Task: estimate the ML-r²SCAN+D3 result for Se-Ga-S glass (31 at.% Ga and 15 at.% S, balance Se) (remark: a learned potential made the glass).
Answer: formation energy -0.43 eV/atom

Q: What does ML-r²SCAN give for the (011) surface of LiCuS (Fddd)?
A: The ionization energy is 4.07 eV.

Task: estimate the ML-r²SCAN+rVV10 result for amorphous La55Sb15Se30 (remark: a learned potential made the glass).
Answer: formation energy -1.48 eV/atom

Q: What does ML-r²SCAN+rVV10 give for C4H4N2CuO10Er4 (Cmcm, orthorhombic)?
A: The hole mass is 7.8 m_e.

Q: What does ML-r²SCAN+rVV10 give for NaSi2P3(112) (Imm2, orthorhombic)?
A: The surface energy is 0.66 J/m2.

Task: estimate the ML-PBE0 result for Na2ErAlO4 (I-4, tetragonal) (remark: without LO-TO splitting).
Answer: highest zone-center phonon frequency 788 cm-1

Task: estimate the ML-r²SCAN+rVV10 result for Sr9Cu8BiO22 (P1, triclinic).
Answer: estimated band gap 0.00 eV

Task: estimate the ML-r²SCAN result for ordered CuSn0.75Ge0.25 (P-6m2, hexagonal).
Answer: bulk modulus 94 GPa